Estimates, from a fitted model

Columns: ML-estimated formation enthalpy [eV/atom]; ML-estimated bulk modulus B [GPa]; ML-estimated Debye temperature θ_D [K]
Sm$_{3}$FeO$_{6}$: -3.28 147 410
I$_{3}$Au: -0.06 13.0 100
Na$_{2}$PtF$_{6}$: -2.27 34.1 270
Ca6TiCu3Mo3O20: -2.49 104 440
TaH5: 0.09 57 360
OsF$_{4}$: -1.68 28.2 220
Y5Cd3: -0.32 53 230
Co$_{2}$SnRh: -0.20 195 330
Sn$_{2}$Ge$_{5}$ (P4/mbm): 0.04 66 290
SrCe0.97Y0.03O2.975: -3.53 112 400
P$_{10}$Au: -0.06 32.6 310
GdZn$_{3}$Sb$_{3}$: -0.45 52 230
Cd$_{3}$Ag$_{6}$As$_{2}$P$_{2}$: -0.08 70 170
HoBrO: -3.29 46.6 230
MnTb$_{2}$S$_{4}$: -1.96 72 270
HfAu: -0.59 158 250
GdZnH6: -0.27 54 400
Nb$_{9.8}$Ni$_{3.2}$: -0.11 204 360
YbSeI: -1.78 25.8 150
Nd3AuO6: -2.91 141 350
Nb$_{3.2}$Ni$_{9.8}$: -0.32 204 410
CuI$_{2}$: -0.23 17.6 130
HfZr$_{2}$Cl$_{12}$ (C2/m): -2.06 12.4 170
NaLuH$_{2}$N$_{2}$: -0.82 48.6 340
Al$_{0.7}$HfZn$_{2.3}$: -0.36 108 330
Al3Ir: -0.70 150 390
Fe$_{2}$SiO$_{4}$F$_{2}$: -2.44 115 560
SeI4: 0.03 9.8 100
NaTlF$_{4}$: -2.30 62 260
YBi$_{3}$B$_{4}$O$_{12}$: -2.29 83 350
Ni2PGa: -0.53 154 360
KEuH4: -0.50 19.3 270